Estimates from a network trained on simulations for materials that may not exist

ML-r²SCAN run on PbCdGeS4 (space group I-4) finished: hole eff. mass = 1.2 mₑ
ML-r2SCAN+U run on NiHf(PO4)2 (space group P2/c) finished: hole eff. mass = 8 mₑ
ML-r2SCAN+rVV10 run on MgInO(PO4) (space group Pnnm) finished: hole eff. mass = 3.0 mₑ
ML-r2SCAN+U+rVV10 run on CaCr2F12 (calcium chromium fluoride) (space group P-1) finished: hole eff. mass = 19 mₑ
ML-r²SCAN run on Li21Th4Tl7O24 (lithium thorium thallium oxide) (space group R3) finished: hole eff. mass = 3.2 mₑ
ML-r2SCAN+rVV10, averaged at 300 K run on Mg3CuAg4S4O16 (space group I-4) finished: average hole effective mass = 15 mₑ
ML-r2SCAN+rVV10 run on BaHgTe2 (space group Pmmn) finished: hole eff. mass = 0.6 mₑ
ML-r²SCAN run on Ca2InAlS5 (calcium indium aluminum sulfide) (space group P21) finished: hole eff. mass = 2.1 mₑ
ML-r2SCAN+rVV10 run on LaHBrCl (space group P63mc) finished: hole eff. mass = 3.1 mₑ
ML-r2SCAN+U run on CrSnF5 (chromium tin fluoride) (space group P21/c) finished: hole eff. mass = 4 mₑ
ML-r²SCAN run on Gd6TaV2P3O24 (space group I-4m2) finished: hole eff. mass = 7 mₑ
ML-r2SCAN+rVV10 run on C18H18O2Se2 (space group P21/c) finished: hole eff. mass = 5 mₑ